Machine-learning estimates, not calculations

{"compound": "2H-MoS2", "system": "complex of the Sr_Mo substitutional defect and a vacancy on the Mo sublattice at nearest-neighbour separation", "method": "estimated HSE06", "complex binding energy, Sr_Mo(0) + v_Mo(-1) → Sr_Mo–v_Mo(-1) [eV]": 2.54}
{"compound": "CaF2", "space_group": "Fm-3m", "system": "chlorine at a fluorine site next to a Zn_Ca substitution", "method": "ML-HSE06", "remark": "shallow levels aren't counted", "transition level above valence band (+4/+3) [eV]": 0.29}
{"compound": "rhombohedral perovskite LaAlO3", "system": "Na_i defect next to an extra F atom between lattice sites", "method": "surrogate HSE06", "pair binding energy at total charge 0 [eV]": 0.49}
{"compound": "YOF", "space_group": "R-3m", "system": "migration of interstitial Hf, rhombohedral, charge +1", "method": "ML-estimated r2SCAN", "energy barrier for diffusion (excluding formation) [eV]": 2.05}
{"compound": "zinc-blende ZnSe", "system": "W on interstitial sites carrying total charge +1", "method": "ML-r2SCAN", "migration barrier [eV]": 0.96}
{"compound": "zinc-blende GaSb", "system": "I at a site normally held by Sb as a nearest neighbour of Cl occupying one Sb site", "method": "estimated HSE06", "binding energy of the neutral pair [eV]": 0.67}
{"compound": "Pt", "space_group": "Fm-3m", "system": "tantalum migration by the vacancy mechanism, fcc, on Pt's site, paired with a vacancy of Pt", "method": "ML-predicted r2SCAN", "migration barrier [eV]": 1.35}
{"compound": "rutile GeO2", "space_group": "P42/mnm", "system": "Ag at a site normally held by Ge and one N atom in an interstitial position side by side", "method": "surrogate HSE06", "binding energy when E_F lies at mid-gap [eV]": 2.43}
{"compound": "alpha-Al2O3", "system": "Zr at an Al site next to a Cu interstitial", "method": "estimated HSE06", "fixed-charge binding energy (q = -2) [eV]": 1.29}
{"compound": "crystalline InGaZnO4, with Ga and Zn ordered in rows", "system": "interstitially diffusing Fe in the +4 charge state", "method": "estimated r2SCAN", "kinetic barrier to long-range diffusion [eV]": 1.34}
{"compound": "B1 MgO", "system": "Zr substituting for Mg directly beside the N interstitial", "method": "ML-estimated HSE06", "remark": "shallow levels aren't counted", "energy of the +4/+3 transition above the valence band top [eV]": 0.2}
{"compound": "β-Ga2O3", "system": "N occupying one O site with the Sb-on-Ga substitution as its nearest neighbour", "method": "ML-HSE06", "binding energy (positive if they attract) (between neutral defects) [eV]": 1.76}
{"compound": "wurtzite GaN", "space_group": "P63mc", "system": "Sn_Ga-F_i complex", "method": "estimated HSE06", "remark": "shallow levels aren't counted", "+2/0 level, VBM-referenced [eV]": 0.12}
{"compound": "diamond (C)", "system": "P on C's site next to interstitial Cl", "method": "ML-estimated HSE06", "remark": "shallow levels aren't counted", "+2/+1 ionization level above the VBM [eV]": 1.68}
{"compound": "3C-SiC", "space_group": "F-43m", "system": "Te on the C site paired with a Cu atom at an interstitial site", "method": "surrogate HSE06", "pair binding energy (Te_C(+2) + Cu_i(-1) → Te_C–Cu_i(+1)) [eV]": 1.28}
{"compound": "In2O3", "space_group": "Ia-3", "system": "migration of interstitial Pt, bixbyite, charge +4", "method": "estimated r2SCAN", "activation energy for migration [eV]": 1.79}